Tb substituting for Ca in orthorhombic Ca3OSi in Pnma (under the most favorable growth conditions for the defect) was studied in ML-r²SCAN with HSE06 band edges (remark: further charges may be stable), where its energy of formation for net charge +1 with the electron chemical potential at the VBM equals 0.04 eV.

A Te vacancy in monoclinic Cr3HgRbSe3Te4Zn3 in P2_1/c (under the most favorable growth conditions for the defect) was studied in ML-r²SCAN+rVV10 with HSE06 band edges (remark: further charges may be stable), where its energy of formation for net charge +1 with the electron chemical potential at the VBM equals 1.50 eV.

Co on Hg's site in AgHg2BS4 in Pmn21 (in the growth that favours it most) was studied in ML-r²SCAN with HSE06 band edges (remark: further charges may be stable), where its energy of formation for net charge +1 with the electron chemical potential at the VBM equals 0.00 eV.

Within ML-r²SCAN+rVV10 with HSE06 band edges, a Zn vacancy in orthorhombic K2SnZn in Cmcm (under the most favorable growth conditions for the defect) (remark: further charges may be stable) is found to have an energy of formation for net charge +1 with the electron chemical potential at the VBM of 0.87 eV.

Al substituting for Mg in monoclinic ordered Mg0.5Cd0.5Te in Cm (under the most favorable growth conditions for the defect) was studied in ML-r²SCAN+rVV10 with HSE06 band edges (remark: further charges may be stable), where its energy of formation for net charge +1 with the electron chemical potential at the VBM equals -1.17 eV.

A H interstitial in rhombohedral Al4B6O15 in R3 (under the most favorable growth conditions for the defect) was studied in ML-r²SCAN with HSE06 band edges (remark: further charges may be stable), where its energy of formation for net charge +1 with the electron chemical potential at the VBM equals -1.89 eV.

Y substituting for Cd in rhombohedral CdInPSe in R3m (under the most favorable growth conditions for the defect) was studied in ML-r²SCAN+rVV10 with HSE06 band edges (remark: further charges may be stable), where its energy of formation for net charge +1 with the electron chemical potential at the VBM equals 0.28 eV.

Within ML-r²SCAN with HSE06 band edges, O substituting for As in monoclinic AsAuGe in C2 (under the most favorable growth conditions for the defect) (remark: further charges may be stable) is found to have an energy of formation for net charge +1 with the electron chemical potential at the VBM of 1.94 eV.

Sb vacancy in Pr2NbSbO8 in I-4m2 (in the growth that favours it most) was studied in ML-r²SCAN with HSE06 band edges (remark: further charges may be stable), where its energy of formation for net charge +1 with the electron chemical potential at the VBM equals 4.02 eV.

Fe substituting for Al in monoclinic Al2O3 in C2/m (under the most favorable growth conditions for the defect) was studied in ML-r²SCAN with HSE06 band edges (remark: further charges may be stable), where its energy of formation for net charge +1 with the electron chemical potential at the VBM equals -0.64 eV.

Within ML-r²SCAN with HSE06 band edges, an O vacancy in cubic LuO6Y3 in Ia-3 (under the most favorable growth conditions for the defect) (remark: further charges may be stable) is found to have an energy of formation for net charge +1 with the electron chemical potential at the VBM of -3.40 eV.

N substituting for Se in ullmannite-type BiIrSe (under the most favorable growth conditions for the defect) was studied in ML-r²SCAN with HSE06 band edges (remark: further charges may be stable), where its energy of formation for net charge +1 with the electron chemical potential at the VBM equals 3.69 eV.